Estimated by a model fitted to DFT

2H-WSe2, (Al_W–F_i) defect complex | ML-predicted HSE06 (remark: shallow levels aren't counted) | transition level above valence band (-2/-3) 1.08 eV
ordered Hf0.5Zr0.5O2 [Pc, monoclinic], (Ta_Hf–Fe_i) defect complex, ordered alloy structure | ML-predicted HSE06 (remark: shallow levels aren't counted) | transition level above valence band (+4/+3) 1.61 eV
Cu2O [Pn-3m, cubic], (C_O–Cl_i) defect complex | ML-HSE06 | binding energy (positive if they attract) (Fermi level at mid-gap) 1.34 eV
diamond-cubic C [Fd-3m, cubic], C-vacancy-assisted migration of C-site Ag, singly positive | surrogate r²SCAN | migration barrier 7.87 eV
low quartz (SiO2), (Sc_Si–C_i) defect complex | surrogate HSE06 | binding energy (positive if they attract) (Sc_Si(-1) + C_i(+1) → Sc_Si–C_i(0)) 1.69 eV
Ga2O3 [C2/m], C migration by the interstitial mechanism, β-phase, charge +2 | estimated r²SCAN | migration barrier 1.28 eV
monoclinic ZrO2 [P2_1/c, monoclinic], (P_O–Te_O) defect complex | surrogate HSE06 (remark: shallow levels aren't counted) | transition level above valence band (+5/+3) 2.17 eV
cubic Y2O3 [Ia-3], Ca on Y's site next to S on O's site | ML-estimated HSE06 (remark: shallow levels aren't counted) | transition level below conduction band (+1/-1) 3.54 eV
zinc-blende GaSb [F-43m, cubic], Ga-vacancy-assisted migration of Ga-site Cd, net charge -4 | surrogate r²SCAN | migration barrier 1.98 eV
InGaZnO4 [P2/m], K on Zn's site next to a vacancy of In, an ordered alloy | estimated HSE06 (remark: shallow levels aren't counted) | transition level above valence band (-1/-3) 1.91 eV
monoclinic HfO2, (Cu_i–N_i) defect complex | ML-estimated HSE06 (remark: shallow levels aren't counted) | transition level above valence band (+1/0) 2.53 eV
zinc-blende InP [F-43m], Ti on In's site next to a vacancy of P | ML-predicted HSE06 | binding energy (positive if they attract) (Ti_In(+1) + v_P(+1) → Ti_In–v_P(+2)) -0.15 eV
wurtzite ZnO [P6_3mc, hexagonal], (Sn_Zn–Sr_Zn) defect complex | surrogate HSE06 (remark: shallow levels aren't counted) | transition level above valence band (+2/+1) 2.4 eV
zinc-blende GaAs, (Se_As–V_As) defect complex | ML-HSE06 | binding energy (positive if they attract) (Fermi level at the valence band's top) -0.18 eV
4H-SiC [P63mc], O on C's site next to interstitial K | ML-predicted HSE06 | binding energy (positive if they attract) (O_C(+2) + K_i(+1) → O_C–K_i(+3)) -0.85 eV
wurtzite GaN [P63mc], Zn on Ga's site next to interstitial Fe | ML-predicted HSE06 | binding energy (positive if they attract) (between neutral defects) 3.21 eV
tetragonal TiSrO3, (C_O–Zr_Sr) defect complex | surrogate HSE06 | binding energy (positive if they attract) (C_O(0) + Zr_Sr(+2) → C_O–Zr_Sr(+2)) 0.78 eV
rhombohedral AlLaO3 [R-3c, rhombohedral], Zr_i migration, net charge +4 | estimated HSE06 | migration barrier 2.81 eV
rutile TiO2, (Ga_Ti–Cr_i) defect complex | estimated HSE06 (remark: shallow levels aren't counted) | transition level above valence band (+3/+2) 0.3 eV
sinoite (Si2N2O), (Hf_Si–Hf_Si) defect complex | ML-HSE06 | binding energy (positive if they attract) (between neutral defects) 0.12 eV
wurtzite AlN, (Nb_Al–V_Al) defect complex | ML-HSE06 | binding energy (positive if they attract) (Fermi level at the valence band's top) -0.35 eV
zinc-blende GaP, (F_P–Hf_Ga) defect complex | ML-predicted HSE06 (remark: shallow levels aren't counted) | transition level above valence band (+3/+2) 0.42 eV
α-quartz GeO2 [P3_121, trigonal], W_i migration, triply positive | ML-estimated r²SCAN | migration barrier 1.38 eV
zinc-blende ZnS [F-43m], C on S's site next to Ni on Zn's site | ML-estimated HSE06 (remark: shallow levels aren't counted) | transition level below conduction band (0/-1) 2.18 eV